# ML estimates for real and hypothetical materials (not calculations)

[ML-r2SCAN+rVV10] TiAlN2(001) [rock salt (100)]/SrMg2As2(0001) junction (remark: this method failed a lab check): ideal work of separation = 1.10 J/m²
[ML-r²SCAN] SnP3 on AlGaAs2(001): γ_int = 0.59 J/m²
[ML-GW (G0W0@r2SCAN)] Ni2MnGeO6 in #193: estimated energy gap = 2.44 eV
[ML-r2SCAN+rVV10] 4H SiC(11-20)/AlAs(110) junction (remark: this method failed a lab check): ideal work of separation = 1.64 J/m²
[ML-RPBE] MgPtZn in #74, (011) surface plane: nitrogen adsorption energy calculated with the RPBE functional = 1.01 eV
[ML-r2SCAN+rVV10 with HSE06 band edges] P63mc MgTe(10-10) on Fm-3m NaI(110): valence band offset ΔEv (positive if lower in NaI) = 1.06 eV
[ML-HSE06] RbCe2HO3 in Immm: estimated energy gap = 2.01 eV
[ML-r2SCAN+rVV10 with HSE06 band edges] SrSb2O6(11-20) on top of CaF2(111), lattice match 2: valence band offset ΔEv (positive if lower in CaF2) = 1.47 eV